{"compound": "melt-quenched amorphous Ta2O5-SiO2-Bi2O3 (molar ratio 57.4:36.1:6.6)", "method": "ML-DFT-r2SCAN", "remark": "a learned potential made the glass", "static relative permittivity ε_r": 14.5}
{"compound": "monoclinic Hf5VCrPo5 (010) surface", "space_group": "Cm", "method": "ML-DFT-r2SCAN", "γ_surf [J/m²]": 0.46}
{"compound": "amorphous Ga79Sr21 oxynitride with 27% N", "method": "ML-r2SCAN with HSE06's shift", "remark": "a learned potential made the glass; this method failed a lab check", "predicted E_Tauc [eV]": 3.07}
{"compound": "Sr2HoO3", "space_group": "Immm", "method": "ML-DFT-r2SCAN", "shear elastic modulus [GPa]": 73}
{"compound": "Sc2Ge2O7", "space_group": "Pnma", "system": "(101) surface", "method": "ML-DFT-r2SCAN", "VBM depth below vacuum [eV]": 7.32}
{"compound": "CaScZn12CuSi", "space_group": "P4/mmm", "method": "ML-DFT-r2SCAN", "plasma frequency ω_p [eV]": 5.15}
{"compound": "CuZn(110) on CaWO4(001) (scheelite structure)", "method": "ML-r2SCAN+rVV10", "remark": "this method failed a lab check", "work of separation (WoS) [J/m²]": 0.43}
{"compound": "orthorhombic La-Ir-In compound La4IrIn", "space_group": "Pmc21", "method": "ML-DFT-r2SCAN", "bulk modulus B_0 [GPa]": 45.2}